Estimates, from a fitted model

# ML-estimated Debye temperature θ_D [kelvin]; ML-estimated thermal conductivity [W/(m K)]; ML-estimated formation enthalpy [eV atom⁻¹]; ML-estimated average volume per atom [Å^3]
SmPdS | 250 8.5 -1.5 19.81
Sr₈Ga₅.₈Si₄₀.₂ | 423 9.4 -0.21 19.74
Ta₀.₄₂Hf₀.₅₈ (Im-3m, cubic) | 154 14.5 -0.03 20.6
Ti₂Cu₂As₂OF₂ | 288 1.59 -1.7 13.71
DyCd | 212 18.3 -0.40 25.6
BaCu₂P₂ | 307 14.7 -0.66 19.10
Ba₀.₈₅Pt₀.₁₆Ir₃.₈₄As₁₂ | 304 4.35 -0.55 19.05
Fe₀.₀₃₄Ni₀.₈₁₆V₂Se₄ | 269 2.41 -0.76 17.87
Ba0.4Sr0.6NdNiO4 | 383 3.32 -2.7 13.18
Co₁.₂₅In₃.₇₅Sb₂ | 225 9.8 -0.14 22.7
Lu₀.₆SiSc₀.₄Mn | 374 3.78 -0.64 16.92
BaCu₂GeTe₄ | 193 1.04 -0.60 29.6
TaFeP (Pnma, orthorhombic) | 473 9.1 -0.79 12.78
NaSi10Sn2Rh4 (Im-3) | 398 9.8 -0.38 16.32
TbAl₂Pd₈Au₆ | 230 30.2 -0.52 15.95
Rb3LuB2 (P6/mmm) | 130 9.6 -0.01 39.0
CeZn₂Ni | 226 15.6 -0.41 17.96
Nb₀.₈₉Hf₀.₁₁ | 242 25.0 -0.05 18.48
AlAuPt | 239 23.4 -0.64 15.32
Pd₅CdP | 271 45.4 -0.47 15.27
PbRh1.85Cu0.15 | 220 8.7 -0.11 16.60
Cs₄TlS₃Br | 118 0.406 -1.2 39.2
Zn₇Fe₃ | 340 17.3 -0.04 13.63
Ti3Pt0.5Te0.5 | 341 6.0 -0.55 17.00
TaPbO₂ | 221 19.4 -2.0 15.68
Sm₂Si₂.₅Al₀.₄O₃.₆N₃.₅ | 541 3.39 -2.5 12.90
Eu₂Ir₂Se₇ | 202 2.25 -1.0 22.3
Si2Te6Pd3 | 159 7.1 -0.31 25.3
Mn₃Co₀.₉₇Ni₀.₀₃ | 448 15.8 -0.13 12.34
Ni₅Sn | 364 34.2 -0.15 12.20
CaSc₂In₆CoPt₂ | 246 12.5 -0.64 20.5
CeAu₂P | 182 9.4 -0.9 20.8